Machine-learning estimates, not calculations

When Ta(110) on top of ScAl3(110) is calculated with surrogate r2SCAN+rVV10, the work of separation is 3.52 J/m2. We ran surrogate r2SCAN+rVV10 on Cu3VSe4(100) on top of MgSc2S4(100) and found that its work of separation is 0.75 J/m2. We ran surrogate r2SCAN+rVV10 on P63/mmc Ti(10-10) on R-3m BaTiF6(01-12) (remark: this method failed a lab check: work of separation) and found that its work of separation is 1.55 J/m2. We ran surrogate r2SCAN+rVV10 on FeCo(110) on top of Sr2PdO3(001) (remark: this method failed a lab check: work of separation) and found that its work of separation is 0.86 J/m2. We ran surrogate r2SCAN+rVV10 on PtSn2(111) on top of AlSb(111)A (remark: this method failed a lab check: work of separation) and found that its work of separation is 1.08 J/m2. When AuSn(0001) on top of rhombohedral Ga2O3(01-12) is calculated with surrogate r2SCAN+rVV10 (remark: this method failed a lab check: work of separation), the work of separation is 0.93 J/m2. We ran surrogate r2SCAN+rVV10 on MnPt(101) on top of Ho(0001) and found that its work of separation is 3.39 J/m2. When the K(110)/VSi-terminated V3Si(001) interface is calculated with surrogate r2SCAN+rVV10 (remark: this method has passed no lab check, and failed one on pairs that react), the work of separation is 1.1 J/m2. When MnAl(001) on top of Al(111) is calculated with surrogate r2SCAN+rVV10, the work of separation is 3.35 J/m2. When RhTe(10-11) on top of RuB2(110) is calculated with surrogate r2SCAN+rVV10, the work of separation is 2.8 J/m2. When P4/mmm TaRu(110) on P63/mmc Ti2AlN(0001) is calculated with surrogate r2SCAN+rVV10, the work of separation is 5.37 J/m2. We ran surrogate r2SCAN+rVV10 on Ge(111) on top of CaNb2O4(010) and found that its work of separation is 1.38 J/m2. We ran surrogate r2SCAN+rVV10 on P63/mmc CuAlO2(10-10) on P63/mmc MoS2(0001) and found that its work of separation is 0.37 J/m2. When the La(001)/AlPO4(10−12) interface is calculated with surrogate r2SCAN+rVV10 (remark: this method failed a lab check: a work of adhesion's change between two substrates), the work of separation is 1.27 J/m2. When In(101) on top of LiPd(10-11) is calculated with surrogate r2SCAN+rVV10, the work of separation is 1.92 J/m2. We ran surrogate r2SCAN+rVV10 on C2/m CoGe(001) on P21/c Pd7Se2(001) and found that its work of separation is 3.52 J/m2.